README: all listed values are machine-learned estimates of what the stated method would give and should not be cited as calculations or measurements. Some random noise has been added.

In the case of the Br_O substitutional defect with the La-on-Cu substitution as its nearest neighbour in cuprite Cu2O, the complex binding energy (sum of the two neutral formation energies minus that of the neutral pair) from ML-predicted HSE06 is 0.6 eV.
[ML-predicted HSE06] The binding energy for Te at a site normally held by O in the first coordination shell of one H atom in place of a host O atom in Al2O3 (C2/m) (remark: all defects neutral) is -0.4 eV.
Result for the F_i defect and the Sb_O substitutional defect on neighbouring sites in Si2N2O (Cmc21), ML-predicted HSE06 level, pair binding strength (energy by which the neutral pair lies below its separate neutral constituents): 1.5 eV.
Method: ML-predicted HSE06; property: binding energy (neutral pair relative to its separate neutral parts, positive if bound); structure: Ti substituting for Zn adjacent to the Na_i defect in zinc-blende ZnTe; value: 0.50 eV.
This section concerns Cr at an interstitial site directly beside La at a site normally held by Ga in wurtzite GaN, whose neutral-pair binding energy in ML-predicted HSE06 is about 0.7 eV.
Within the ML-predicted HSE06 approximation, the complex binding energy (sum of the two neutral formation energies minus that of the neutral pair) for Sb at a site normally held by La next to one W atom in an interstitial position in hexagonal La2O3 takes the value 2.3 eV.
In the case of a single Pt interstitial with a single Sb atom replacing Ce as its nearest neighbour in CeO2, the neutral complex binding energy from ML-predicted HSE06 is 3.0 eV.
For a complex of substitutional C on the As site and an extra Ni atom between lattice sites at nearest-neighbour separation in AlAs (F-43m), the ML-predicted HSE06 binding energy (separated minus paired, all defects neutral) is about 1.36 eV.
With exchange and correlation described by ML-predicted HSE06, the neutral complex binding energy for the first-neighbour pair formed by Sb at a site normally held by F and the Cu interstitial in CaF2 is 4.2 eV.
For the pair binding energy (neutral charge states, negative if unbound) for a defect pair in rutile GeO2 with H at a site normally held by O next to the B interstitial, the ML-predicted HSE06 value is 0.9 eV.
The table lists the ML-predicted HSE06 neutral complex binding energy for the first-neighbour pair formed by the C_Si substitutional defect and the C-on-O substitution in α-quartz SiO2 as about 2.6 eV.
The value we adopt for the ML-predicted HSE06 binding energy (separated minus paired, all defects neutral) of the H_S substitutional defect directly beside the Mn-on-Mo substitution in bulk 2H-MoS2 is about 1.1 eV.
Evaluating the neutral-state binding energy for a vacant Sc site adjacent to one Si atom in place of a host Sc atom in Sc2O3 (Ia-3) with ML-predicted HSE06 gives 4.34 eV.
Method: ML-predicted HSE06; property: pair dissociation energy (energy needed to split the neutral pair into isolated neutral defects); structure: zinc-blende ZnTe containing vanadium occupying one Zn site and the Ti interstitial as nearest neighbours; value: 2.2 eV.
The ML-predicted HSE06 number for the defect-pair binding energy of the Sn_Mo substitutional defect and substitutional Cu on the Mo site side by side in monolayer MoSe2 (remark: all defects neutral) is 0.8 eV.
System: one Sb atom in place of a host In atom with the Cd_In substitutional defect as its nearest neighbour in InP (F-43m) (remark: all defects neutral); functional: ML-predicted HSE06; binding energy: about 2.09 eV.
For the pairwise binding energy for substitutional Bi on the In site in the first coordination shell of Te substituting for O in In2O3 (Ia-3) (remark: all defects neutral), the ML-predicted HSE06 value is about 0.2 eV.
